Estimates, from a fitted model

For each compound: ML-estimated bulk modulus [GPa]; ML-estimated characteristic Debye temperature [K]; ML-estimated average atomic volume [Å³]
SbS | 26.8 200 25
Rb$_2$MgSi$_2$O$_6$ | 65 430 14.6
orthorhombic Cu$_2$BaP$_2$O$_6$ (P2$_1$2$_1$2$_1$) | 48.2 320 13.8
Ta2O2(Se2O5)(SeO3)2 | 32.2 260 14.7
NiTa$_2$Gd$_6$P$_2$O$_{20}$ | 159 430 12.4
Rb$_2$FeSO$_4$F$_3$ | 35.0 280 15.9
Al$_2$GeO$_5$ | 155 720 10.7
Eu$_4$B$_2$Se$_9$ | 49.8 190 24